glassy Co0.57B0.16Fe0.15Mo0.12 by ML-r2SCAN (remark: a learned potential made the glass; the modulus is about 15% above a fully relaxed glass's) -> Young's modulus of elasticity 177 GPa
Se0.75As0.16Ge0.09 glass by ML-r2SCAN+rVV10 (remark: a learned potential made the glass) -> Young's modulus of elasticity 13.2 GPa
amorphous La42P33B25 oxide by ML-r2SCAN+rVV10 (remark: a learned potential made the glass) -> Young's modulus of elasticity 62 GPa
S0.58Ge0.23P0.19 glass by ML-r2SCAN+rVV10 (remark: a learned potential made the glass) -> Young's modulus of elasticity 18.5 GPa
amorphous Mg96Ti4 oxide by ML-r2SCAN+rVV10 (remark: a learned potential made the glass) -> Young's modulus of elasticity 122 GPa
glassy La0.45Ti0.34Hf0.21 by ML-r2SCAN (remark: a learned potential made the glass; the modulus is about 15% above a fully relaxed glass's) -> Young's modulus of elasticity 39.2 GPa
amorphous Co72Sc14W14 by ML-r2SCAN (remark: a learned potential made the glass; the modulus is about 15% above a fully relaxed glass's) -> Young's modulus of elasticity 138 GPa
Si0.31B0.26Ge0.23P0.2O1.97 glass by ML-r2SCAN+rVV10 (remark: a learned potential made the glass) -> Young's modulus of elasticity 49.0 GPa
glassy Zr0.43B0.26Cu0.2Ta0.11 by ML-r2SCAN (remark: a learned potential made the glass; the modulus is about 15% above a fully relaxed glass's) -> Young's modulus of elasticity 118 GPa
amorphous Zn44Al31Hf25 oxide by ML-r2SCAN+rVV10 (remark: a learned potential made the glass) -> Young's modulus of elasticity 120 GPa
magnesium lanthanum oxynitride glass (Mg0.87La0.13O0.328N0.492) by ML-r2SCAN+rVV10 (remark: a learned potential made the glass) -> Young's modulus of elasticity 102 GPa
amorphous Zr56O44 by ML-r2SCAN (remark: a learned potential made the glass; the modulus is about 15% above a fully relaxed glass's) -> Young's modulus of elasticity 139 GPa
glassy In0.66Ga0.3As0.04 by ML-r2SCAN+rVV10 (remark: a learned potential made the glass) -> Young's modulus of elasticity 41.8 GPa
amorphous Nb49Fe30Ta12Zr9 oxide by ML-r2SCAN+rVV10 (remark: a learned potential made the glass) -> Young's modulus of elasticity 82 GPa
amorphous Si38Zn49P13 by ML-r2SCAN (remark: a learned potential made the glass; the modulus is about 15% above a fully relaxed glass's) -> Young's modulus of elasticity 80 GPa
SiCNH glass (atomic ratio Si:C:N:H = 57:15:22:6, ρ = 2.494 g/cm³) by ML-r2SCAN+rVV10 (remark: a learned potential made the glass) -> Young's modulus of elasticity 167 GPa
amorphous Ge22Se53S25 by ML-r2SCAN+rVV10 (remark: a learned potential made the glass) -> Young's modulus of elasticity 12.2 GPa
Co0.4P0.23B0.21Fe0.16 glass by ML-r2SCAN (remark: a learned potential made the glass; the modulus is about 15% above a fully relaxed glass's) -> Young's modulus of elasticity 181 GPa
amorphous Ta69Mg16Hf15 oxide by ML-r2SCAN+rVV10 (remark: a learned potential made the glass) -> Young's modulus of elasticity 104 GPa
non-crystalline zinc tin magnesium oxide (Sn/(Zn+Sn+Mg) = 0.29, Mg/(Zn+Sn+Mg) = 0.12) by ML-r2SCAN+rVV10 (remark: a learned potential made the glass) -> Young's modulus of elasticity 111 GPa
indium tin gallium oxide glass (Sn/(In+Sn+Ga) = 0.3, Ga/(In+Sn+Ga) = 0.23) by ML-r2SCAN+rVV10 (remark: a learned potential made the glass) -> Young's modulus of elasticity 116 GPa
Al0.6Ta0.34Zr0.06O1.87 glass by ML-r2SCAN+rVV10 (remark: a learned potential made the glass) -> Young's modulus of elasticity 127 GPa
Fe0.62B0.19Ta0.15Te0.04 glass by ML-r2SCAN (remark: a learned potential made the glass; the modulus is about 15% above a fully relaxed glass's) -> Young's modulus of elasticity 157 GPa
Sn0.41Zr0.29Nb0.2Al0.1O2.05 glass by ML-r2SCAN+rVV10 (remark: a learned potential made the glass) -> Young's modulus of elasticity 122 GPa